Estimated by a model fitted to DFT

Within ML-r²SCAN+rVV10, the Pd(111)/ZrO2-terminated cubic perovskite-type BaZrO3(001) interface (remark: this method failed a lab check: a work of adhesion's change between two substrates) is found to have a work of separation of 1.39 J/m^2. Within ML-r²SCAN+rVV10, Pm-3m YZn(100)/Pm-3m PdCu3(100) is found to have a work of separation of 3.72 J/m^2. I4/mcm Mo2B(101) on Cmce Ga(100) was studied in ML-r²SCAN+rVV10, where its work of separation equals 3.38 J/m^2. Within ML-r²SCAN+rVV10, I4/m Ti4O5(101)/P63/mmc V2AlC(0001) is found to have a work of separation of 3.96 J/m^2. Within ML-r²SCAN+rVV10, Fm-3m TbAs(100)/Pnma Sr2Sn(001) (remark: this method failed a lab check: work of separation) is found to have a work of separation of 0.91 J/m^2. Within ML-r²SCAN+rVV10, P-6m2 MoC(11-20) on P4/nmm SnO(001) (remark: this method failed a lab check: work of separation) is found to have a work of separation of 1.39 J/m^2. Within ML-r²SCAN+rVV10, Fm-3m Pd(100)/Pnma ScAlO3(100) (remark: this method failed a lab check: work of separation) is found to have a work of separation of 1.51 J/m^2. Within ML-r²SCAN+rVV10, I-42m Cu2ZnGeSe4(001)/R-3 CaSnO3(10-14) is found to have a work of separation of 0.64 J/m^2. Within ML-r²SCAN+rVV10, P63/mmc Sr(0001) on I4/mcm RbN3(100) (remark: this method failed a lab check: work of separation) is found to have a work of separation of 0.61 J/m^2. Within ML-r²SCAN+rVV10, Fm-3m CoSi2(110)/Fdd2 Ag2O3(010) (remark: this method failed a lab check: work of separation) is found to have a work of separation of 6.85 J/m^2. Within ML-r²SCAN+rVV10, P-3m1 TiTe2(0001)/I4/mmm Ca4P2O(110) (remark: this method failed a lab check: work of separation) is found to have a work of separation of 0.54 J/m^2. Fm-3m Al(110)/P63/mcm Sc5Ge3(10-10) was studied in ML-r²SCAN+rVV10, where its work of separation equals 2.44 J/m^2. Within ML-r²SCAN+rVV10, Fm-3m Cs2PbCl6(100)/Fd-3m Ca2Ta2O7(100) is found to have a work of separation of 0.69 J/m^2. Within ML-r²SCAN+rVV10, I4/mmm NbPd3(001) on Fm-3m LaMg3(100) is found to have a work of separation of 2.92 J/m^2. P4/mmm CoPt(001)/P21/c TlAsS2(001) was studied in ML-r²SCAN+rVV10 (remark: this method failed a lab check: work of separation), where its work of separation equals 2.37 J/m^2. Im-3m V(100)/C2/c VS4(010) was studied in ML-r²SCAN+rVV10 (remark: this method failed a lab check: work of separation), where its work of separation equals 5.23 J/m^2. Within ML-r²SCAN+rVV10, Pm-3m HoRh(100) on P-6m2 WC(11-20) is found to have a work of separation of 4.42 J/m^2. F-43m ZnS(100)/Fm-3m Cs2TeCl6(100) was studied in ML-r²SCAN+rVV10, where its work of separation equals 0.26 J/m^2. Within ML-r²SCAN+rVV10, Cmcm ScGe2(010)/P63/m Nb3S4(10-10) is found to have a work of separation of 1.65 J/m^2. Within ML-r²SCAN+rVV10, Pmmn Ag3Sn(001)/P63/mmc Hf3Al3C5(0001) is found to have a work of separation of 2.24 J/m^2. Fm-3m ThN(110)/P213 CoSi(110) was studied in ML-r²SCAN+rVV10, where its work of separation equals 2.47 J/m^2. Within ML-r²SCAN+rVV10, the Li(110)/monoclinic tungsten trioxide-type WO3(001) interface (remark: this method failed a lab check: a work of adhesion's change between two substrates) is found to have a work of separation of 2.7 J/m^2. Within ML-r²SCAN+rVV10, Cmcm Pd3S(001) on Pm-3m AuZn(111) is found to have a work of separation of 2.74 J/m^2. Within ML-r²SCAN+rVV10, Cmcm FeAl6(001) on Fm-3m Ir(111) is found to have a work of separation of 5.15 J/m^2.